These calculated values have been blurred a little, so none is exact.

With approximate r²SCAN, the migration barrier (within the (0 0 1) plane) for Fe migration by the interstitial mechanism in La2O3 (P-3m1, hexagonal, charge +3, unpaired electrons: 5) (remark: The lowest form's or the saddle's largest moves, in the smaller cell and then in HSE06, add up to over 0.8 Å, so HSE06's value is less sure) is about 1.3 eV.
For Sn migration by the vacancy mechanism in HfO2 (P21/c, monoclinic, on Hf's site, paired with a vacancy of Hf, charge -4), the top of the highest hop in which the guest moves expected from approximate r²SCAN is 3.11 eV.
The free energy of segregation to grain boundaries that approximate r²SCAN assigns to Mg in Cu at 400 K is -0.54 eV.
Q: What is the approximate HSE06 binding energy (positive if they attract) (between neutral defects) for La on Zr's site next to Sc on Zr's site in monoclinic ZrO2 (P21/c) (remark: the host may rearrange around La_Zr–Sc_Zr(0))? A: about 1.55 eV.
When a film of crystalline TiZrN2 on a-ZrO2, with 2 interfacial O atoms per nm² (remark: a learned potential made the glass) is treated with approximate r²SCAN, the unrelaxed work of separation is about 4.0 J/m².
For the energy relative to the main interface site (in place of Ga, in the eighth atomic layer of In0.5Ga0.5As) for an interfacial Mn impurity occupying the Al, Ga or In site in the In0.5Al0.5As-on-In0.5Ga0.5As(001) heterostructure (1.44 x 10^14 cm^-2), the approximate r²SCAN value is 0.00 eV.
With approximate r2SCAN+rVV10 with HSE06 band edges, the electron barrier from the lower sheet into the upper for 1L-SnS/1L-MoTeSe is about 1.44 eV.
Approximate r²SCAN upper bound on the migration barrier (within the (2 0 -1) plane) for B migration by the vacancy mechanism in Ga2O3 (C2/m, β-phase, on Ga's site, paired with a vacancy of Ga, charge -3): about 3.10 eV.
The short answer is that the approximate HSE06 top of the highest hop in which the guest moves for the Sc–vacancy pair moving on the Zn sublattice in zinc-blende ZnS (-1 charge state) is about 0.42 eV.
With approximate r²SCAN, the upper bound on the migration barrier (in all three dimensions) for Ga_{i} migration in wurtzite beryllia (+1 charge state) is 2.14 eV.
In the approximate HSE06 description of the vacancy–Ga complex (VSi–GaSi) in 4H-carborundum (remark: Ga_Si–v_Si(0) can rearrange into a lower defect; Ga_Si–v_Si can rearrange into a lower defect; v_Si can rearrange into a lower defect), the binding energy (positive if they attract) (between neutral defects) is about 0.6 eV.
For P migration by the interstitial mechanism in Al2O3 (R-3c, corundum, charge +5) (remark: r2SCAN's barrier changed by +0.91 eV from the smaller supercell to the larger, so it may not be converged in the cell's size), the migration barrier (in all three dimensions) expected from approximate r²SCAN is 3.62 eV.
For La migration by the vacancy mechanism in ZrO2 (P21/c, monoclinic, on Zr's site, paired with a vacancy of Zr, charge -5), we find the approximate r²SCAN upper bound on the migration barrier (in all three dimensions) to be about 3.97 eV.
The predicted migration barrier (in all three dimensions) for Pt_{i} migration in bixbyite yttrium(III) oxide (neutral), using approximate HSE06, is about 1.48 eV.
